# Approximate values from a learned model (not calculations)

Calculations on Y8Ge5Te4Ir2 (space group I-4m2) with ML-r²SCAN+rVV10 yield a volume of 25.1 Å³/atom.
With ML-DFT-r2SCAN, we obtain for Mg2In8Sn intermetallic (space group P4/mmm) a volume of 25.8 Å³/atom.
Calculations on Ga3 Ir4 Pt4 Sr3 V3 (space group P1) with ML-DFT-r2SCAN yield a volume of 18.7 Å³/atom.
Calculations on Dy2WIn intermetallic (space group P4/mmm) with ML-DFT-PBEsol yield a volume of 23.0 Å³/atom.